- rhombohedral K2BiSbTe4 (space group R-3m, no. 166), temperature: 300 K: ML-r²SCAN+rVV10 isotopically pure lattice thermal conductivity 1.1 W/m-K
- orthorhombic KAs5 (space group Pmc21, no. 26), temperature: 300 K: ML-r²SCAN isotopically pure lattice thermal conductivity 0.8 W/m-K
- orthorhombic SrRu2Te5 (space group Pmn21, no. 31), temperature: 300 K: ML-r²SCAN isotopically pure lattice thermal conductivity 1.4 W/m-K
- MnSiSeS2 (space group C2/m), at 300 K: ML-r²SCAN+rVV10 isotopically pure lattice thermal conductivity 2.8 W/m-K
- Sc2Ir4O9 (space group P-3c1), temperature: 300: ML-r²SCAN directionally averaged lattice thermal conductivity κ_l at 300 K for a monoisotopic composition (Peierls–Boltzmann equation, r2SCAN) 17 W/m-K
- triclinic KEuHP3O10 (space group P-1, no. 2), temperature: 300 K: ML-r²SCAN isotopically pure lattice thermal conductivity 1.3 W/m-K
- orthorhombic zinc molybdate (space group Cmcm, no. 63), temperature: 300 K: ML-r²SCAN isotopically pure lattice thermal conductivity 4 W/m-K
- zircon-type thorium silicate, temperature: 300 K: ML-r²SCAN isotopically pure lattice thermal conductivity 16 W/m-K
- orthorhombic Sr2HgCdSe4 (space group Pmn21, no. 31): ML-r²SCAN+rVV10 directionally averaged lattice thermal conductivity κ_l at 300 K for a monoisotopic composition (Peierls–Boltzmann equation, r2SCAN) 0.7 W/m-K
- K2Mo3Se18 (space group P-6m2): ML-r²SCAN+rVV10 directionally averaged lattice thermal conductivity κ_l at 300 K for a monoisotopic composition (Peierls–Boltzmann equation, r2SCAN) 0.5 W/m-K
- triclinic Cs8Sc7TlZn8Te24 (space group P-1, no. 2), temperature: 300 K: ML-r²SCAN+rVV10 isotopically pure lattice thermal conductivity 0.4 W/m-K
- orthorhombic Li2PdTeO6 (space group Aea2, no. 41), temperature: 300 K: ML-r²SCAN isotopically pure lattice thermal conductivity 9 W/m-K